Learned estimates of DFT results for materials that may not exist (not first-principles results).

The (132) facet of orthorhombic La4Au3In (#25) was studied in ML-r²SCAN, where its workfunction equals 3.10 eV.
The (-112) facet of triclinic Sr2Ru3O10 (#1) was studied in ML-r²SCAN, where its surface formation energy equals 0.65 J m⁻².
Within ML-r²SCAN+rVV10, Sn9As19Te72 glass (remark: a learned potential made the glass) is found to have a dens. of 5.68 g/cm^3.
Within ML-r²SCAN+rVV10 with HSE06 band edges, CaMoO4(001) grown on trigonal Si3N4(10-10) is found to have a valence band discontinuity ΔEv (positive if higher in CaMoO4) of -2.78 eV.
Within ML-r²SCAN+rVV10, La6BeTe8 (Fm-3m) is found to have a B0 of 47.3 GPa.
Within ML-HSE, a neutral O-site vacancy in orthorhombic LuAl3O6 (#29) (O-rich) is found to have a formation energy of 6.57 eV.
Ga replacing Si in orthorhombic SiS2 (#20) (in the growth that favours it most) was studied in ML-r²SCAN with HSE06 band edges (remark: further charges may be stable), where its defect formation energy E^f for a mid-gap Fermi level equals 0.19 eV.
Cl replacing O in monoclinic In2CoNO3 (#4) was studied in ML-DD-RSH-CAM (remark: further charges may be stable), where its charge-state transition level (+/0) referenced to the VBM equals 2.13 eV.
amorphous Pb43Nb34Hf23 oxide was studied in ML-r²SCAN (remark: a learned potential made the glass), where its static dielectric constant equals 22.1.
Within ML-r²SCAN+rVV10, tetragonal Sc5Bi4 (#87) is found to have a plasma energy of 1.65 eV.
Hf14Sb14Se72 glass was studied in ML-r²SCAN+rVV10 (remark: a learned potential made the glass), where its dens. equals 5.67 g/cm^3.
rhombohedral SiAl6CP6 (#160) was studied in ML-r²SCAN+rVV10, quasi-harmonic to first order, where its average linear CTE at room temperature (r2SCAN) equals 3.3 10⁻⁶/K.
a CrO2(110)/Cu2ZnSnS4(100) stack was studied in ML-r²SCAN+rVV10 with HSE06 band edges (remark: this method failed a lab check), where its electron barrier height equals 0.87 eV.
Within ML-HSE06 + spin-orbit coupling, the GaSb–In0.125Al0.625Ga0.25Sb heterointerface, coherently strained to (001)-oriented In0.375Al0.625As (remark: this method failed a lab check) is found to have a valence band discontinuity ΔEv (positive if higher in GaSb) of 0.24 eV.
Within ML-r²SCAN+rVV10, Pt(111) bonded to anti-CdI2-type Ta2C(01−12) (remark: this method failed a lab check) is found to have a work of separation (WoS) of 4.90 J m⁻².
A neutral Cu-site vacancy in rhombohedral Cu20S7 (#148) (Cu-rich) was studied in ML-r²SCAN, where its formation energy equals -0.26 eV.
Within ML-r²SCAN, Sr63Mo19Y18 glass (remark: a learned potential made the glass; the modulus is about 15% above a fully relaxed glass's) is found to have a Young modulus of 19.9 GPa.
The (321) surface of Cr3Cu (Pm-3n) was studied in ML-r²SCAN, where its surface formation energy equals 2.08 J m⁻².
Within ML-r²SCAN with HSE06 band edges, the interface between ScCu2Ga and GaSb(110) (remark: this method failed a lab check) is found to have an electron barrier height of 0.16 eV.
Within ML-r²SCAN, the (110) facet of orthorhombic MgSnNP (#24) is found to have a surface formation energy of 1.15 J m⁻².
Within ML-r²SCAN with HSE06 band edges, the interface between La and GaN(0001) (remark: this method failed a lab check) is found to have an electron barrier height of 0.54 eV.
tetragonal SrZn3Ge (#107) was studied in ML-r²SCAN+rVV10, where its modulus of rigidity (G) equals 41.7 GPa.
C20H14InO10 (P-1) was studied in ML-r²SCAN+rVV10, where its average electron effective mass equals 9.1 mₑ.
GaAs0.625Sb0.375/In0.75Ga0.25As0.875P0.125 on In0.3125Al0.6875As0.875P0.125(001) was studied in ML-HSE06 + spin-orbit coupling (remark: this method failed a lab check), where its conduction band discontinuity ΔEc (positive if higher in In0.75Ga0.25As0.875P0.125) equals -0.51 eV.